These notes report only estimates from a machine-learned model of what the named methods would give, not calculations or measurements. Some random noise has been added.

Property: binding energy; system: a complex of a single Zn interstitial and the Ni interstitial at nearest-neighbour separation in GaN (P63mc) (remark: all defects neutral); ML-estimated HSE06 value: about 1.9 eV.
Within ML-estimated HSE06, the defect-pair binding energy for a vacancy left by a missing Sr atom in the first coordination shell of La on the Ti sublattice in tetragonal SrTiO3 (remark: all defects neutral) comes to about 0.0 eV.
ML-estimated HSE06 puts the neutral-pair binding energy (positive when the pair is more stable than its separate neutral parts) for As substituting for N paired with an interstitial Sc atom at nearest-neighbour distance in bulk hexagonal BN at about 0.9 eV.
Modelling Cl occupying one O site next to C on the O sublattice in rutile TiO2 with ML-estimated HSE06, one finds that the pair binding energy (neutral charge states, negative if unbound) is 1.4 eV.
Our ML-estimated HSE06 estimate of the binding energy (cost of moving the two defects far apart, all species neutral) for the Ag interstitial in the first coordination shell of interstitial H in WSe2 (P63/mmc) is 0.52 eV.
In the ML-estimated HSE06 description of a defect pair in bixbyite Sc2O3 with a single Au interstitial next to one Ta atom in place of a host Sc atom, the pair binding strength (energy by which the neutral pair lies below its separate neutral constituents) is 3.3 eV.
The binding energy (separated minus paired, all defects neutral) for Ni substituting for Sn directly beside a single Sb atom replacing O in rutile SnO2, according to ML-estimated HSE06, is 3.4 eV.
Here the association energy (energy released on pairing, with all species neutral) for an interstitial Hf atom and the Pd_Zn substitutional defect side by side in zinc-blende ZnS is given by ML-estimated HSE06 as 4.10 eV.
Note that the ML-estimated HSE06 binding energy (neutral pair relative to its separate neutral parts, positive if bound) for a complex of one Sc atom in an interstitial position and one F atom in an interstitial position at nearest-neighbour separation in Cu2O is 2.87 eV.
For zircon, ZrSiO4 with an interstitial B atom sitting right next to an interstitial Mo atom, the binding energy (energy released when two neutral defects form a neutral pair) at the ML-estimated HSE06 level of theory is 1.8 eV.
According to ML-estimated HSE06, the pair stabilization energy (energy saved by combining two neutral defects into a neutral complex) for Li on the Mo sublattice with a single Cd atom replacing Mo as its nearest neighbour in monolayer MoSe2 equals 0.95 eV.
As for a single Al interstitial in the first coordination shell of Re substituting for Si in α-quartz SiO2, the pair binding energy (neutral charge states, negative if unbound) with ML-estimated HSE06 comes out at about 6.0 eV.
